1. monoclinic SbO(AsO₄) [C2/c], (1 1 0)-oriented surface: ML-r2SCAN offset of occupied surface levels above the VB edge 1.50 eV
2. orthorhombic BaLa₂CuO₅ [Pnma], (1 0 0)-oriented surface: ML-r2SCAN offset of occupied surface levels above the VB edge 0.240 eV
3. LaNiO3 [P21/c], (012) surface: ML-r2SCAN offset of occupied surface levels above the VB edge 0.141 eV
4. orthorhombic ordered Mg₀.₅Zn₀.₅Te [Pmc2₁], (0 1 0)-oriented surface: ML-r²SCAN+rVV10 offset of occupied surface levels above the VB edge 0.189 eV
5. Sr2TmInSe5 [Cmc21], (100) surface: ML-r²SCAN+rVV10 offset of occupied surface levels above the VB edge 0.268 eV
6. rhombohedral Ba₄Al₅Cu₅S₆ [R3c], (0001)-oriented surface: ML-r2SCAN offset of occupied surface levels above the VB edge 0.233 eV
7. trigonal Sr₃MnHf₂O₉ [P3̄m1], (101̄2)-oriented surface: ML-r²SCAN+U offset of occupied surface levels above the VB edge 0.401 eV
8. trigonal Cs₂TcCl₆ [P3̄m1], (101̄0)-oriented surface: ML-r2SCAN offset of occupied surface levels above the VB edge 0.153 eV